Estimates, from a fitted model

Table. ML-estimated thermal conductivity [W m⁻¹ K⁻¹].
Co3NiAu8 41.9
RbLuTe2 1.68
ZnSi0.03Ge0.97O3 5.7
PtZn3Nd4Sr4O15 1.39
CuCo0.35Sn1.65S4 1.12
Al0.97B0.03N 37.2
TmP 9.8
TaRb7As4 0.64
K0.98Cs0.02GdW2O8 3.03
Be2SrAs2 8.7
VNiGe 5.4
Li3Zn3SbP2 4.08
BaH4SeO6 1.12
Sr5S4O 4.23
SnMgP2 7.8
BaSiS3 1.03
Ca0.14Sr0.86F2 (Fm-3m) 3.80
PdHoSb 2.68
Sc2Ge2O7 7.2
SnFeZr 5.5
Ba2AsCl 1.50
Be3CaO4 8.4
CaBaGe0.04Si1.96O6 1.84
MgZr2Cl10 (C2/c) 1.17